crystal, space group, system, method, remark, result
ISY, I41/a, -, ML-HSE, without LO-TO splitting, top zone-centre optical mode 321 cm-1
CoAuOF6, P3, "(11-20) surface, from the bulk band edges", ML-HSE, -, ionization potential (IP) 10.2 eV